Estimates only: a machine-learned model predicted what each named method would give, and no value below is a calculation or measurement. Some random noise has been added.

The estimated r2SCAN meta-GGA data give the relaxed separation work for the interface between Re (0001) and X1 oxyorthosilicate-structured La2SiO5 (-101) containing a sheet density of 4.1e14 magnesium atoms per cm² (remark: not checked against measurements) as 0.93 J m-2.
For a system consisting of the RuAl (110)/β-YF3-structured YF3 (111) stack with 11.8 atoms/nm² of carbon between the layers (remark: not checked against measurements), the estimated r2SCAN meta-GGA work of separation after relaxation is 0.3 J m-2.
The value we adopt for the estimated HSE06 hybrid DFT binding energy of the complex (neutral defects, positive means attraction) of the Ta_i-C_i complex in cubic indium oxide is about 2.0 eV.
The value we adopt for the estimated HSE06 hybrid DFT binding energy of the complex (positive if bound) for neutral pair from neutral constituents of the (W_{i} + C_{i}) complex in α-quartz germanium dioxide is 2.7 eV.
The entry for the interface between La (111) and rock salt-structured HfC (001) containing oxygen at a coverage of 1.57 ML (remark: this method has passed no lab check, and failed one on pairs that react) records the estimated r2SCAN+rVV10 interfacial work of separation (both surfaces relaxed, impurity retained by the one that binds it more strongly) as 0.9 J m-2.
If estimated HSE06 hybrid DFT is used for the Nb_i-Sb_Ti associate in tetragonal strontium titanium trioxide, the resulting binding energy (neutral defects, > 0 is attractive) is about 1.2 eV.
System: substitutional chromium on the titanium site complexed with substitutional lithium on the titanium site in anatase (TiO₂); functional: estimated HSE06 hybrid DFT; binding energy (positive if they attract) (between neutral defects): 1.5 eV.
